Na3Y2TeS4 (P21/m) was studied in ML-r²SCAN+rVV10 (remark: without LO-TO splitting), where its highest phonon wavenumber at q = 0 (without LO–TO splitting) equals 308 cm-1.

MnY(PO4)2 (I-4) was studied in ML-DFT (r2SCAN) (remark: without LO-TO splitting), where its highest phonon wavenumber at q = 0 (without LO–TO splitting) equals 1071 cm-1.

a-Si-La-B-O-N (cation ratio Si:La:B = 80:12:8, N/(N+O) = 0.71) was studied in ML-r²SCAN+rVV10 (remark: a learned potential made the glass), where its formation energy equals -1.65 eV per atom.

Within ML-r²SCAN+rVV10, SrCuScTe2Se (Cmcm) is found to have a bulk modulus B0 of 53 GPa.

A Li_i center in TeO2 (Pbca) was studied in ML-r²SCAN+rVV10 with HSE06 band edges (remark: further charges may be stable), where its E(1+/0) - E_VBM equals 2.97 eV.

Within ML-r²SCAN+rVV10, La4Sc2TlPS2 (R3m) is found to have an E_f of -1.41 eV per atom.

Within ML-DFT (r2SCAN), AgBi(SO4)2 (I-4) is found to have an εs of 32.9.

Within ML-DFT (r2SCAN), Co12RhSeS3 (P-3m1) is found to have an E_f of -0.07 eV per atom.

Within ML-DFT (r2SCAN), Mg5Pt4Ag (P4/mmm) is found to have a predicted band-gap energy of 0.00 eV.

R-3c Fe2O3(0001) on Pbca ZnAs(010) was studied in ML-r²SCAN+rVV10 with HSE06 band edges, where its valence-band offset (film minus the substrate) equals -1.96 eV.

CsRb2TaH4S4 (Pm) was studied in ML-r²SCAN+rVV10, where its predicted band-gap energy equals 3.15 eV.

Sr2SnBiP (P21/m) was studied in ML-r²SCAN and r²SCAN+rVV10, where its electronic dielectric constant equals 11.1.